Approximate values: calculated results with some random noise added.

The value we adopt for the approximate r2SCAN segregation energy at the deepest site of the Se impurity in Ru at T = 550 K is -1.50 eV.
Going by approximate r2SCAN, the segregation energy at the deepest site for the H impurity in Ni at T = 550 K should be -0.33 eV.
Evaluating the segregation energy at the deepest site for W in Ni at 700 K with approximate r2SCAN gives about -0.5 eV.
The entry for the Cl impurity in Ir at T = 550 K records the approximate r2SCAN segregation energy at the deepest site as -1.81 eV.
For the segregation energy at the deepest site of Pd solute in hcp Co at 800 K, approximate r2SCAN yields about -0.43 eV.
Our approximate r2SCAN estimate of the segregation energy at the deepest site for the Zr impurity in Ag at T = 700 K is -0.34 eV.
